Estimates, from a fitted model

For each compound: ML-estimated volume per atom [Å³]; ML-estimated melting point [K]; ML-estimated volume modulus [GPa]; ML-estimated heat of formation [eV/atom]
GeReRb$_3$O$_{11}$, 17.60 786 24 -1.34
Cl$_6$ReTl$_2$, 26.4 749 22 -1.03
ErCo₇B₃, 10.55 1727 210 -0.35
Eu2.95Sr0.05N3I2, 22.7 1402 56 -1.45
Er$_2$Ga$_9$Ru$_5$ (I4/mmm, no. 139), 15.69 1578 150 -0.54
KIn$_6$Pt$_4$, 21.4 1306 90 -0.51
Ba7ZrCu9Cl6O15, 18.23 1469 57 -2.02
PdCoGe, 13.26 1218 180 -0.34